Machine-learning estimates, not calculations

Task: estimate the ML-predicted HSE06 result for the nearest-neighbour pair of Bi substituting for Ge and one Cr atom in an interstitial position in diamond-cubic Ge (Fd-3m).
Answer: binding energy (positive if they attract) (Bi_Ge(+1) + Cr_i(0) + e⁻ → Bi_Ge–Cr_i(0)) 0.21 eV

Task: estimate the ML-estimated HSE06 result for the Mo_Zr-O_i pair in m-ZrO2.
Answer: complex binding energy, Mo_Zr(+2) + O_i(0) → Mo_Zr–O_i(+2) -0.14 eV

Q: What does ML-HSE06 give for the Al_Si substitutional defect with substitutional K on the Si site as its nearest neighbour in α-quartz SiO2?
A: The fixed-charge binding energy for Al_Si(-1) + K_Si(-2) → Al_Si–K_Si(-3) is -0.78 eV.

Task: estimate the ML-estimated HSE06 result for the 1NN complex of the Li interstitial with the Mg_Al substitutional defect in α-Al2O3.
Answer: binding energy in the neutral charge state 7.96 eV

Task: estimate the estimated HSE06 result for the 1NN complex of one N atom in place of a host O atom with one Na atom in an interstitial position in HfZrO4 (Pc) (an ordered alloy).
Answer: binding energy (positive if they attract) (N_O(+5) + Na_i(+1) → N_O–Na_i(+6)) -0.31 eV

Q: What does surrogate HSE06 give for the nearest-neighbour pair of K at a site normally held by La and the Ni-on-La substitution in hexagonal La2O3?
A: The binding energy associated with K_La(-2) + Ni_La(-2) → K_La–Ni_La(-4) is -0.14 eV.

Task: estimate the ML-HSE06 result for the Cr interstitial and the Mo_In substitutional defect on neighbouring sites in bixbyite In2O3.
Answer: fixed-charge binding energy (q = +2) 0.34 eV

Q: What does ML-HSE06 give for a single Al atom replacing Si in the first coordination shell of an interstitial F atom in 4H-SiC?
A: The pair binding energy at total charge -2 is -0.27 eV.

Q: What does ML-predicted HSE06 give for a complex of substitutional La on the Hf sublattice and Nb in place of one Hf atom in HfO2 (Pca21)?
A: The binding energy (positive if they attract) (La_Hf(-1) + Nb_Hf(0) → La_Hf–Nb_Hf(-1)) is 0.17 eV.

Q: What does ML-predicted HSE06 give for a complex of B on the Ga site and a C_i interstitial in zinc-blende GaP?
A: The neutral complex dissociation energy is 1.1 eV.

Q: What does surrogate HSE06 give for Ag on Si's site next to Se on Si's site in diamond cubic Si (Fd-3m)?
A: The stabilization energy of the pair in Ag_Si(0) + Se_Si(+1) → Ag_Si–Se_Si(+1) is 1.76 eV.

Q: What does surrogate HSE06 give for the As_O-V_Ga complex in InGaZnO4 (P2/m) (an ordered alloy)?
A: The fixed-charge binding energy (q = 0) is 5.57 eV.